Surrogate-model predictions

compound	method	remark	work of separation [J/m^2]
cubic MgS(100) with a pyrochlore Bi2Ru2O7(111) overlayer	estimated r2SCAN+rVV10	this method failed a lab check: work of separation	0.9
I4/m Ti5Te4(110) on Fm-3m Rh(100)	estimated r2SCAN+rVV10	-	2.7
orthorhombic Si2N2O(100) with a HfO2(011) (Pbca) overlayer	estimated r2SCAN+rVV10	-	3.1
hexagonal Pt2Ge(10-11) with a fcc Pb(100) overlayer	estimated r2SCAN+rVV10	-	2.1
CdSb-type ZnAs(010) with a hexagonal MnAs(10-10) overlayer	estimated r2SCAN+rVV10	this method failed a lab check: work of separation	1.1
rhombohedral NaTlO2(10-14) with a fcc Au(100) overlayer	estimated r2SCAN+rVV10	this method failed a lab check: work of separation	0.9
Cmcm YGe(111) on Pbcn Mo2C(101)	estimated r2SCAN+rVV10	-	3.2
fcc Ag(111) with a hexagonal YGa2(11-20) overlayer	estimated r2SCAN+rVV10	-	2
cubic Ge(110) with a tetragonal CoPt(001) overlayer	estimated r2SCAN+rVV10	this method failed a lab check: work of separation	3.5
rhombohedral CaCO3(0001) with an orthorhombic InOF(100) overlayer	estimated r2SCAN+rVV10	-	1.3
hexagonal KSnAs(10-10) with a cubic ScPt3(100) overlayer	estimated r2SCAN+rVV10	this method failed a lab check: work of separation	1.9
P6/mmm YB2(10-10) on R-3 YI3(0001)	estimated r2SCAN+rVV10	this method failed a lab check: work of separation	0.6
monoclinic Y2S3(10-1) with an orthorhombic Au2O3(010) overlayer	estimated r2SCAN+rVV10	-	1.7
cubic YIr2(110) with a cubic LuRh2(110) overlayer	estimated r2SCAN+rVV10	-	5
fcc Pd(100) with a bcc W(111) overlayer	estimated r2SCAN+rVV10	-	4.9
trigonal Mg4Ta2O9(0001) with a fcc Cu(111) overlayer	estimated r2SCAN+rVV10	this method failed a lab check: work of separation	0.8
orthorhombic YSi(001) with a tetragonal Mn2Au(001) overlayer	estimated r2SCAN+rVV10	-	2.3
L21 Co2FeAl(100) with a cubic LaRh2(110) overlayer	estimated r2SCAN+rVV10	-	3.5
rhombohedral Al2O3(01-12) with a rhombohedral Ni3C(01-12) overlayer	estimated r2SCAN+rVV10	this method failed a lab check: work of separation	1.9
Pm-3m ScPt(110) on R-3m Bi(01-12)	estimated r2SCAN+rVV10	-	1.5
zinc-blende ZnTe(110) with a tetragonal Hf5Te4(100) overlayer	estimated r2SCAN+rVV10	this method failed a lab check: work of separation	0.3
tetragonal CsAuCl3(001) with a cubic RbBr(100) overlayer	estimated r2SCAN+rVV10	-	0.2
tetragonal ZrO2(101) with a MoSi2-type OsAl2(001) overlayer	estimated r2SCAN+rVV10	-	1.9
Ni(001) on TaN-ended TaN(0001) (ε-TaN structure)	estimated r2SCAN+rVV10	this method has passed no lab check, and failed one on pairs that react	3.1
Cmcm FeAl6(001) on R-3m Ge4As2Te7(0001)	estimated r2SCAN+rVV10	this method failed a lab check: work of separation	1
trigonal HfS2(0001) with a tetragonal Ba2ZnN2(101) overlayer	estimated r2SCAN+rVV10	-	0.7
tetragonal YPO4(110) with a tetragonal Ba2PbO4(001) overlayer	estimated r2SCAN+rVV10	-	0.7
Pmn21 Cu3AsS4(010) on P-31m Li2ZrF6(10-11)	estimated r2SCAN+rVV10	-	0.3
rhombohedral LaAlO3(11-20) with a cubic LaRh2(110) overlayer	estimated r2SCAN+rVV10	this method failed a lab check: work of separation	1.8
P63/mmc Ta4AlC3(0001) on P63/mmc Ti3Al(0001)	estimated r2SCAN+rVV10	-	4.7
monoclinic BaBiO3(010) with a monoclinic HfS3(001) overlayer	estimated r2SCAN+rVV10	-	0.6
cubic MgSe2(110) with a hexagonal ZrB2(10-11) overlayer	estimated r2SCAN+rVV10	this method failed a lab check: work of separation	1.9